Machine-learned estimates follow: all values approximate what the named method would give, and none is a calculation or measurement. Some random noise has been added.

Within the ML-predicted hybrid DFT (HSE06) approximation, the pairing energy for neutral pair from neutral constituents (isolated defects minus complex) for a pair made of Li at an interstitial site and substitutional Si on the O site in quartz-type germanium oxide takes the value 2.16 eV.
Modelling As substituting for N adjacent to Te substituting for N in wurtzite AlN with ML-predicted hybrid DFT (HSE06), one finds that the association energy (isolated defects minus complex) for neutral pair from neutral constituents is 0.3 eV.
ML-predicted hybrid DFT (HSE06) pair binding energy (> 0 is attractive) for neutral defects for interstitial aluminum next to nickel at the copper position in cuprite Cu₂O: about 1.4 eV.
The table lists the ML-predicted hybrid DFT (HSE06) Eb for neutral defects (energy released on pairing) for the Li_{i}–Li_{i} pair in wurtzite gallium nitride as 1.38 eV.
In the case of the complex formed by a vacant C site and the Ta interstitial in 3C-carborundum, the pairing energy (neutral pair from neutral constituents, energy released on pairing) from ML-predicted hybrid DFT (HSE06) is 4.0 eV.
For the complex formed by the Ni interstitial and a missing La atom (Ni_i–V_La) in rhombohedral LaAlO3, the ML-predicted hybrid DFT (HSE06) pair binding energy for neutral pair from neutral constituents (positive = bound) is 6.8 eV.
